Estimated by a model fitted to DFT

- Fm-3m LaSe(100) on Pnma TiSi(110): ML-predicted r²SCAN+rVV10 work of interfacial separation 1.5 J/m²
- Fm-3m Ir(100)/P4/nmm InBi(001) stack: ML-predicted r²SCAN+rVV10 work of interfacial separation 3 J/m²
- R-3c AlF3(11-20)/F-43m BeS(110) stack: ML-predicted r²SCAN+rVV10 work of interfacial separation 0.8 J/m²
- P-6m2 MoP(0001)/P3121 AlAsO4(0001) stack: ML-predicted r²SCAN+rVV10 (remark: this method failed a lab check: work of separation) work of interfacial separation 2.7 J/m²